Machine-learning estimates, not calculations

3C-CSi in F4̄3m, #216, nitrogen–chromium defect pair (NSi–CrC)
functional: ML-estimated HSE06
Eb for neutral defects (> 0 is attractive): 2.3 eV

ordered Hf₀.₅Zr₀.₅O₂ in Pc, #7, oxygen–arsenic defect pair (OHf–AsHf), ordered mixed crystal
functional: surrogate HSE06
Eb for As_Hf′′′ + O_Hf′′′′ ⇌ (As_Hf–O_Hf)′′′′′′′ (> 0 is attractive): -0.23 eV

monoclinic O₂Zr, nickel–chlorine defect pair (Niᵢ–Cl_O)
functional: surrogate HSE06
Eb for Cl_O× + Niᵢ× ⇌ (Cl_O–Niᵢ)× (> 0 is attractive): 0.57 eV

monoclinic HfO2 in P21/c, Br on O's site next to Ca on Hf's site
functional: ML-predicted HSE06
Eb for Br_O••• + Ca_Hf× ⇌ (Br_O–Ca_Hf)••• (> 0 is attractive): 1.14 eV

2H-MoS2 in P63/mmc, Ta on Mo's site next to Ta on Mo's site
functional: ML-estimated HSE06
Eb for neutral defects (> 0 is attractive): -0.18 eV

wurtzite GaN in P6₃mc, #186, niobium–calcium defect pair (NbGa–CaGa)
functional: ML-estimated HSE06
Eb for Ca_Ga′ + Nb_Ga•• ⇌ (Ca_Ga–Nb_Ga)• (> 0 is attractive): 1.23 eV

zinc-blende AsGa in F4̄3m, #216, hafnium–aluminum defect pair (HfGa–AlGa)
functional: ML-predicted HSE06
Eb for Al_Ga× + Hf_Ga• ⇌ (Al_Ga–Hf_Ga)• (> 0 is attractive): -0.01 eV

zircon-type HfO₄Si, fluorine–iron defect pair (Fᵢ–Fe_Hf)
functional: ML-HSE06
Eb for Fe_Hf′ + Fᵢ× ⇌ (Fe_Hf–Fᵢ)′ (> 0 is attractive): 0.88 eV

tetragonal O₃SrTi in I4/mcm, #140, zinc–yttrium defect pair (ZnSr–YTi)
functional: surrogate HSE06
Eb for Fermi energy at mid-gap (> 0 is attractive): 0.21 eV

bixbyite In2O3 in Ia-3, Se on O's site next to Si on In's site
functional: ML-predicted HSE06
Eb for Se_O•••• + Si_In• ⇌ (Se_O–Si_In)••••• (> 0 is attractive): 0.36 eV

alpha-quartz O₂Si, nitrogen–gallium defect pair (Nᵢ–Ga_Si)
functional: estimated HSE06
Eb for Fermi energy at mid-gap (> 0 is attractive): 0.54 eV

wurtzite AlN, antimony–lanthanum defect pair (SbAl–LaAl)
functional: ML-predicted HSE06
Eb for neutral defects (> 0 is attractive): 0.29 eV

diamond cubic Si in Fd3̄m, #227, defect pair of interstitial vanadium and a substitutional tellurium atom
functional: surrogate HSE06
Eb for Te_Si• + vanadiumᵢ• ⇌ (Te_Si–vanadiumᵢ)•• (> 0 is attractive): 0.34 eV

hexagonal La₂O₃ in P3̄m1, #164, silicon–rhenium defect pair (SiLa–ReLa)
functional: ML-estimated HSE06
Eb for Re_La′′ + Si_La• ⇌ (Re_La–Si_La)′ (> 0 is attractive): 0.81 eV

alpha-Al₂O₃ in R3̄c, #167, silicon–sulfur defect pair (SiO–SO)
functional: ML-estimated HSE06
Eb for S_O× + Si_O•••• ⇌ (S_O–Si_O)•••• (> 0 is attractive): 1.57 eV

sinoite (N₂OSi₂), iodine–gallium defect pair (IO–GaN)
functional: ML-HSE06
Eb for Ga_N′′ + I_O• ⇌ (Ga_N–I_O)′ (> 0 is attractive): 2.11 eV

β-Ga₂O₃ in C2/m, #12, nickel–calcium defect pair (Niᵢ–Ca_Ga)
functional: surrogate HSE06
Eb for Fermi energy at the conduction band edge (> 0 is attractive): 0.31 eV

GaInO₄Zn in P2/m, #10, magnesium–beryllium defect pair (MgGa–BeIn), ordered mixed crystal
functional: surrogate HSE06
Eb for Be_In× + Mg_Ga′ ⇌ (Be_In–Mg_Ga)′ (> 0 is attractive): 0.24 eV

zinc-blende SiGe in F-43m, vacancy of Ge next to interstitial C, an ordered alloy
functional: estimated HSE06
Eb for Fermi energy at mid-gap (> 0 is attractive): 3.09 eV

rutile GeO₂ in P4₂/mnm, #136, manganese–arsenic defect pair (Mnᵢ–As_O)
functional: ML-predicted HSE06
Eb for As_O••• + Mnᵢ••• ⇌ (As_O–Mnᵢ)•••••• (> 0 is attractive): -1.31 eV

beta-N₄Si₃ in P6₃/m, #176, gallium–calcium defect pair (GaSi–CaSi)
functional: surrogate HSE06
Eb for neutral defects (> 0 is attractive): 0.82 eV

cubic GaP, chlorine–cadmium defect pair (Clᵢ–Cd_Ga)
functional: estimated HSE06
Eb for Cd_Ga′ + Clᵢ′ ⇌ (Cd_Ga–Clᵢ)′′ (> 0 is attractive): -0.14 eV

rhombohedral AlLaO₃ in R3̄c, #167, silicon–molybdenum defect pair (SiAl–MoAl)
functional: estimated HSE06
Eb for Mo_Al′ + Si_Al• ⇌ (Mo_Al–Si_Al)× (> 0 is attractive): 0.23 eV

rutile TiO2 in P42/mnm, F on O's site next to Mg on Ti's site
functional: estimated HSE06
Eb for F_O• + Mg_Ti× ⇌ (F_O–Mg_Ti)• (> 0 is attractive): 0.36 eV